Machine-learning estimates, not calculations

* α-quartz silicon(IV) oxide [P3_221], substitutional Nb on the Si site adjacent to interstitial vanadium: ML-estimated HSE06 hybrid DFT (remark: shallow levels aren't counted) (+2/+1) charge transition level below the CBM 4.71 eV
* anatase titanium(IV) oxide, substitutional Nb on the Ti site adjacent to substitutional W on the Ti site: ML-HSE06 hybrid DFT (remark: shallow levels aren't counted) (+3/+2) charge transition level below the CBM 0.52 eV
* o-hafnium(IV) oxide [Pca2_1], substitutional Lu on the Hf site adjacent to substitutional S on the O site: ML-predicted HSE06 hybrid DFT (remark: shallow levels aren't counted) (+5/+3) charge transition level below the CBM 4.93 eV
* GaN (gallium mononitride), substitutional In on the Ga site adjacent to the N vacancy: ML-predicted HSE06 hybrid DFT (remark: shallow levels aren't counted) (+1/0) charge transition level below the CBM 0.3 eV
* diamond cubic Si [Fd-3m], interstitial Fe next to interstitial Si: estimated HSE06 hybrid DFT (remark: shallow levels aren't counted) (0/−1) charge transition level below the CBM 0.04 eV
* m-zirconium(IV) oxide, interstitial Co adjacent to interstitial H: ML-estimated HSE06 hybrid DFT (remark: shallow levels aren't counted) (0/−1) charge transition level below the CBM 0.91 eV
* HfZrO4 [Pc], Li on Zr's site next to Mn on Zr's site, an ordered alloy: ML-estimated HSE06 hybrid DFT (remark: shallow levels aren't counted) (0/−1) charge transition level below the CBM 4.28 eV
* tetragonal rutile tin(IV) oxide, substitutional Te on the O site adjacent to interstitial Mn: surrogate HSE06 hybrid DFT (remark: shallow levels aren't counted) (+4/+3) charge transition level below the CBM 2.34 eV